Estimated by a model fitted to DFT

Calculations on P4/mmm NbIr(101)/Pm-3m LaCd(111) with ML-predicted r²SCAN+rVV10 yield a work of separation of 2.72 J/m².

Calculations on I4/mmm NbPd3(001)/Pm-3m NbIr3(100) with ML-predicted r²SCAN+rVV10 yield a work of separation of 6.95 J/m².

Calculations on Pnma YCrO3(110)/P63/mmc CaIn2P2(0001) with ML-predicted r²SCAN+rVV10 yield a work of separation of 1.25 J/m².

Calculations on F-43m BAs(110) on R-3m B6As(10-11) with ML-predicted r²SCAN+rVV10 yield a work of separation of 2.24 J/m².

Calculations on P6422 TaSi2(10-11) on P42/mnm MgF2(100) with ML-predicted r²SCAN+rVV10 (remark: this method failed a lab check: work of separation) yield a work of separation of 0.46 J/m².

Calculations on Cu(111) on YOF(0001) (rhombohedral oxyfluoride structure) with ML-predicted r²SCAN+rVV10 (remark: this method failed a lab check: a work of adhesion's change between two substrates) yield a work of separation of 0.45 J/m².

With ML-predicted r²SCAN+rVV10, we obtain for Im-3m Cs(100)/P63/mmc ZrNi3(0001) a work of separation of 1.08 J/m².

With ML-predicted r²SCAN+rVV10, we obtain for Fm-3m Au(100) on P-3m1 AgScSe2(10-10) (remark: this method failed a lab check: work of separation) a work of separation of 1.25 J/m².

With ML-predicted r²SCAN+rVV10, we obtain for Pmmn Cu3Ge(100)/R-3m Sb(0001) a work of separation of 0.87 J/m².

Calculations on P21212 Pd7Se4(110) on P63/mmc Ti2GaC(0001) with ML-predicted r²SCAN+rVV10 yield a work of separation of 4.34 J/m².

Calculations on Re(0001) on Sn-ended Zr2SnC(0001) (211 MAX structure) with ML-predicted r²SCAN+rVV10 (remark: this method has passed no lab check, and failed one on pairs that react) yield a work of separation of 3.5 J/m².

With ML-predicted r²SCAN+rVV10, we obtain for P6/mmm NbB2(10-11) on P-3m1 TiSe2(0001) a work of separation of 0.72 J/m².

Calculations on P4/nmm HfSiS(001) on I4/mmm TiAl3(101) with ML-predicted r²SCAN+rVV10 yield a work of separation of 1.4 J/m².

With ML-predicted r²SCAN+rVV10, we obtain for NiAl(110)/Sn-terminated Ti2SnC(0001) (remark: this method has passed no lab check, and failed one on pairs that react) a work of separation of 2.06 J/m².

Calculations on F-43m InP(111)B on R-3m KYS2(0001) with ML-predicted r²SCAN+rVV10 yield a work of separation of 0.59 J/m².

With ML-predicted r²SCAN+rVV10, we obtain for R-3m Ti5Al2C3(0001)/Fd-3m ZrW2(110) a work of separation of 4.32 J/m².

Calculations on I-42d CuInS2(101)/Cmcm KCuO2(010) with ML-predicted r²SCAN+rVV10 yield a work of separation of 0.24 J/m².

Calculations on Pm-3m ZrRu(100)/P63/mmc TiSe(10-10) with ML-predicted r²SCAN+rVV10 yield a work of separation of 2.96 J/m².

Calculations on Ba(110)/CaZrO3(001) with ML-predicted r²SCAN+rVV10 (remark: this method failed a lab check: a work of adhesion's change between two substrates) yield a work of separation of 0.75 J/m².

With ML-predicted r²SCAN+rVV10, we obtain for Pm-3m SrHg(111)/P63mc BeO(0001)A (remark: this method failed a lab check: work of separation) a work of separation of 1.62 J/m².

Calculations on I4/mcm Fe2B(101)/P-3m1 MgBr2(0001) with ML-predicted r²SCAN+rVV10 (remark: this method failed a lab check: work of separation) yield a work of separation of 0.23 J/m².

With ML-predicted r²SCAN+rVV10, we obtain for R-3m Ti8C5(0001)/I41md NbAs(101) a work of separation of 4.04 J/m².

With ML-predicted r²SCAN+rVV10, we obtain for Immm Na2PtO2(001) on P21/c LaTaO4(001) a work of separation of 1.07 J/m².

With ML-predicted r²SCAN+rVV10, we obtain for I41/amd Sn(110) on P63/mmc Ru(0001) a work of separation of 3.01 J/m².